Rough figures, taken from calculations and perturbed at random.

Note that the approximate HSE06 change in the band offsets of In<sub>0.5</sub>Ga<sub>0.5</sub>P relative to GaAs for B substituting for Ga or In at the In<sub>0.5</sub>Ga<sub>0.5</sub>P/GaAs(001) interface (2D concentration of 1.56×10¹⁴ atoms per cm²) is about 0.00 eV.
The change in the band offsets of In<sub>0.5</sub>Ga<sub>0.5</sub>P relative to GaAs for Al substituting for Ga or In at the In<sub>0.5</sub>Ga<sub>0.5</sub>P/GaAs(001) interface (2D concentration of 1.56×10¹⁴ atoms per cm²), according to approximate r2SCAN, is about -0.02 eV.
Approximate HSE06 predicts the change in the band offsets of Si<sub>0.75</sub>Ge<sub>0.25</sub> relative to Si for C_Ge or C_Si at the Si<sub>0.75</sub>Ge<sub>0.25</sub>/Si(001) interface (2D concentration of 1.69×10¹⁴ atoms per cm²) (remark: the alloy is an ordered stand-in) to be about -0.02 eV.
The predicted change in the band offsets of GaP relative to Si for Ge in place of Si at the interface of GaP on Si(001) (1.69×10¹⁴ per cm²), using approximate r2SCAN, is -0.02 eV.
